Estimates, from a fitted model

# ML-estimated lattice part of the thermal conductivity [W/m·K]; ML-estimated thermal conductivity [W/(m K)]
B₂RuSe: 27.0 22
CoDy₂Ge₂: 4.35 2.1
Ho₂.₉₆Mg₀.₅Er₀.₀₄SiS₇: 1.33 1.0
SiTiSb: 10.0 31
Mg5In2Sb6: 1.59 2.2
Bi₁₁ZrCa₁₄: 0.80 0.80
BaCd1.92Mg0.08P2: 3.30 2.7
Ni₀.₉₉₅Rh₀.₀₀₅Sb₂: 5.0 38
Cd₃YP₃: 2.82 3.1
Tm0.99Ho0.01Sb: 6.8 15
AuGaTb: 4.00 13
BiCoTi: 9.9 14
Sc(SbS2)2: 1.36 1.2
Tm₂₅Ba₆S₂₇: 5.8 12
Zn₀.₁₈Cd₀.₈₂Cu₂GeTe₄: 2.17 2.1
CeMn₀.₂₇₉Hf₀.₆₅₁As₂: 2.67 1.5
B₅In₂Sb₆: 16.1 17
TiRu0.0266Fe0.6384Co0.5Sb: 7.7 10
PdNbP: 6.2 5.9
Ag2SrSnS4 [R3c]: 0.498 0.58
BaAsSe₃: 0.63 0.69
Au3SnAs7: 1.96 1.7
GaTbSb₂: 2.55 13
Tb₂TeI: 2.69 5.8